# Learned estimates of DFT results for possibly hypothetical materials (not calculations)

When rhombohedral ZnInAsSe (space group R3m) is calculated with ML-HSE06 with spin-orbit coupling where it matters, averaged at 300 K, over all directions, the average hole effective mass (HSE06) is 0.36 m0.